ML-DFT-r2SCAN predicts that Co4Ta5P4 (I4/m) has an interband ε2 (1 eV) of 40.4.

ML-DFT-r2SCAN predicts that Sn2AuNiSr (P4/nmm) has an interband ε2 (1 eV) of 26.3.

ML-DFT-r2SCAN gives In9Mn2Ba3 (Immm) an interband ε2 (1 eV) of 36.8.

ML-DFT-r2SCAN predicts that TiFCuNi (F-43m) has an interband ε2 (1 eV) of 25.7.

ML-DFT-r2SCAN gives Zr4NiLa (P-6m2) an interband ε2 (1 eV) of 50.6.

ML-DFT-r2SCAN predicts that VCoSc (F-43m) has an interband ε2 (1 eV) of 35.0.

ML-DFT-r2SCAN gives Ta7La5Ba7SO15 (Cm) an interband ε2 (1 eV) of 8.7.

ML-DFT-r2SCAN gives Au4BiSc3 (R-3m) an interband ε2 (1 eV) of 33.5.

ML-DFT-r2SCAN gives IrMnMoSi (F-43m) an interband ε2 (1 eV) of 12.6.

ML-DFT-r2SCAN gives Ba2Rh4AgSn3 (P21/m) an interband ε2 (1 eV) of 32.4.

ML-DFT-r2SCAN gives As4Sn3 (Pbcn) an interband ε2 (1 eV) of 21.1.

ML-DFT-r2SCAN predicts that In5Ni2Sc4 (Pbam) has an interband ε2 (1 eV) of 33.7.

ML-DFT-r2SCAN predicts that Nb9Sc2Ba (P4/mmm) has an interband ε2 (1 eV) of 47.3.

ML-r²SCAN+rVV10 gives BiSnBe (R-3m) an interband ε2 (1 eV) of 43.2.

ML-DFT-r2SCAN predicts that Zn3Au4Mn (P4/mmm) has an interband ε2 (1 eV) of 19.6.

ML-r²SCAN+rVV10 predicts that La6As3PS2 (C2/m) has an interband ε2 (1 eV) of 0.225.

ML-DFT-r2SCAN predicts that Pb8Cu2Sn (C2/m) has an interband ε2 (1 eV) of 67.

ML-DFT-r2SCAN gives Ga3PtLa2 (P63/mmc) an interband ε2 (1 eV) of 35.4.

ML-DFT-r2SCAN gives La5MgBi4 (P4/mmm) an interband ε2 (1 eV) of 16.9.

ML-DFT-r2SCAN gives MnRhBa (P4/nmm) an interband ε2 (1 eV) of 24.0.

ML-DFT-r2SCAN gives AgSc3S4 (Pm-3m) an interband ε2 (1 eV) of 8.0.

ML-DFT-r2SCAN predicts that TbNb2Ge (P2221) has an interband ε2 (1 eV) of 37.9.

ML-DFT-r2SCAN gives Sn10Tc3Nb3S24 (R3m) an interband ε2 (1 eV) of 5.58.

ML-DFT-r2SCAN gives Ca6Pd2Sn (C2/m) an interband ε2 (1 eV) of 31.0.

ML-DFT-r2SCAN gives Al5Cu5Sr2 (Pmmm) an interband ε2 (1 eV) of 21.5.

ML-DFT-r2SCAN predicts that Al2ZnRh4Sc (P4/mmm) has an interband ε2 (1 eV) of 27.7.

ML-DFT-r2SCAN gives In8Cu3Sr3 (Immm) an interband ε2 (1 eV) of 36.8.

ML-DFT-r2SCAN gives Ag3Zn4Mg2 (P-1) an interband ε2 (1 eV) of 38.9.

ML-DFT-r2SCAN predicts that LiAlSiPt4Rh (I4/mmm) has an interband ε2 (1 eV) of 32.4.

ML-DFT-r2SCAN gives Sn3Cu3In7ZnY4 (P-62m) an interband ε2 (1 eV) of 47.2.

ML-DFT-r2SCAN predicts that MgTaTi2Ni2Au (P4mm) has an interband ε2 (1 eV) of 38.3.

ML-DFT-r2SCAN gives Mn2CsOS2 (P4/mmm) an interband ε2 (1 eV) of 0.434.